A fitted model's guesses for materials that may not exist:

When Pca21 ZrO2(110) on Fm-3m Cs2ZrCl6(110) is calculated with ML-r2SCAN+rVV10 with HSE06 band edges, the valence offset (film less substrate) is 1.16 eV.
When SrYAgS3 (space group C2/m, #12) is calculated with ML-r²SCAN, the static dielectric constant is 16.9.
When amorphous Ge57Si5As7S31 is calculated with an ML model of a learned potential, the density is 3.95 g/cm³.
When AgAcCr2O8 (space group I-4, #82) is calculated with ML-GW (G₀W₀@r2SCAN), the predicted band gap is 2.87 eV.